Neural-network predictions for known or invented materials (not simulated directly)

## Ir(111)/ZnF<sub>2</sub>(100)
ML-r2SCAN+rVV10 results
remark: this method failed a lab check
work of separation W<sub>sep</sub>: 0.68 J m-2

## Ag(001) on ZrSi2(001) (C49 structure)
ML-r2SCAN+rVV10 results
remark: this method failed a lab check
work of separation W<sub>sep</sub>: 2.04 J m-2

## CuAu(101) on B-ended ScB2(11−21) (aluminium diboride structure)
ML-r2SCAN+rVV10 results
remark: this method failed a lab check
work of separation W<sub>sep</sub>: 3.03 J m-2

## TiAl(101)/LaB<sub>6</sub>(111)
ML-r2SCAN+rVV10 results
remark: this method failed a lab check
work of separation W<sub>sep</sub>: 2.48 J m-2

## Fe(110)/TiSi(210)
ML-r2SCAN+rVV10 results
remark: this method failed a lab check
work of separation W<sub>sep</sub>: 3.79 J m-2

## Rh(111)/La<sub>2</sub>O<sub>3</sub>(0001)
ML-r2SCAN+rVV10 results
remark: this method failed a lab check
work of separation W<sub>sep</sub>: 1.36 J m-2

## Ta(110)/Mo<sub>2</sub>C(110)
ML-r2SCAN+rVV10 results
remark: this method failed a lab check
work of separation W<sub>sep</sub>: 4.90 J m-2

## La(001)/HfSiO<sub>4</sub>(101)
ML-r2SCAN+rVV10 results
remark: this method failed a lab check
work of separation W<sub>sep</sub>: 1.77 J m-2